formula & space group & case & functional & E_vac − E_VBM [eV] \\
\hline
rhombohedral Ti2Lu2BaO8 & R-3 & (11-20) face, from the bulk band edges & ML-HSE06 & 7.45 \\
Gd2O2S & P-3m1 & (01-11) surface, from the bulk band edges & ML-r2SCAN & 5.63 \\
hexagonal Al2AuMnO4 & P-6m2 & (0001) face, from the bulk band edges & ML-r2SCAN & 4.26 \\
orthorhombic NiBaF4 & Cmc2_1 & (100) face, from the bulk band edges & ML-r2SCAN & 5.92 \\
tetragonal AgBI4 & P4/mmm & (001) face, from the bulk band edges & ML-HSE06 & 6.15 \\
LaLu3O6 & Ia-3 & (111) surface, from the bulk band edges & ML-HSE06 & 6.29 \\
rhombohedral PtO2 & R-3m & (10-14) face, from the bulk band edges & ML-HSE06 & 8.15 \\
rhombohedral ZnB3As3Se & R3m & (10-11) face, from the bulk band edges & ML-HSE06 & 5.20 \\
Mg4V2S9 & P-3c1 & (0001) surface, from the bulk band edges & ML-HSE06 & 6.69 \\
Ra6Te4SeO & P63/mmc & (10-10) surface, from the bulk band edges & ML-r²SCAN+rVV10 & 4.53 \\
cubic NbCu3S4 & P-43m & (331) face, from the bulk band edges & ML-r²SCAN+rVV10 & 5.03 \\
PbReO4Cl & Cm & (001) surface, from the bulk band edges & ML-r2SCAN & 8.11 \\
orthorhombic GaCaB3O7 & Cmme & (110) face, from the bulk band edges & ML-r2SCAN & 7.97 \\
orthorhombic Ca2SrN2 & Pbcn & (100) face, from the bulk band edges & ML-r2SCAN & 2.03 \\
Na5MoO4N & Cmc21 & (110) surface, from the bulk band edges & ML-HSE06 & 5.26 \\
tetragonal Cd2AgTlSe4 & I-42m & (001) face, from the bulk band edges & ML-r2SCAN & 5.37 \\